Surrogate-model predictions

Q: What does ML-estimated r2SCAN+rVV10 give for P63/mmc Ti2InN(0001) on Fdd2 Sr3As4(010) (remark: this method failed a lab check: work of separation)?
A: The work of interfacial separation is 2.98 J m⁻².

Task: estimate the ML-estimated r2SCAN+rVV10 result for cubic Pd$_{3}$Sn(100)/orthorhombic SiSe$_{2}$(110) (remark: this method failed a lab check: work of separation).
Answer: work of interfacial separation 0.96 J m⁻²

Task: estimate the ML-estimated r2SCAN+rVV10 result for cubic ZrB$_{12}$(111)/hexagonal WN(0001).
Answer: work of interfacial separation 6.84 J m⁻²

Q: What does ML-estimated r2SCAN+rVV10 give for orthorhombic Hf$_{3}$AlN(001)/foordite SnNb$_{2}$O$_{6}$(100) (remark: this method failed a lab check: work of separation)?
A: The work of interfacial separation is 1.72 J m⁻².

Task: estimate the ML-estimated r2SCAN+rVV10 result for monoclinic HfTe$_{3}$(001)/cubic LaPt$_{2}$(100).
Answer: work of interfacial separation 1.61 J m⁻²

Task: estimate the ML-estimated r2SCAN+rVV10 result for cubic ScAs(100)/spinel MgSc$_{2}$S$_{4}$(100) (remark: this method failed a lab check: work of separation).
Answer: work of interfacial separation 0.82 J m⁻²

Task: estimate the ML-estimated r2SCAN+rVV10 result for rhombohedral MnTiO$_{3}$(0001)/orthorhombic Al$_{4}$CO$_{4}$(110).
Answer: work of interfacial separation 1.48 J m⁻²

Q: What does ML-estimated r2SCAN+rVV10 give for Pmmn Cu3Ge(001) on P-6m2 NbN(10-10)?
A: The work of interfacial separation is 1.46 J m⁻².